Surrogate-model predictions

crystal & symmetry & system & method & remark & result \\
\hline
4H-SiC & - & P_Si-Pd_C complex & ML-estimated HSE06 hybrid DFT & shallow levels aren't counted & transition level above valence band (+2/+1) 0.56 eV \\
HfO₂ & #29 & Sc_Hf-Si_Hf complex & ML-estimated HSE06 hybrid DFT & shallow levels aren't counted & transition level above valence band (-1/-2) 5.1 eV \\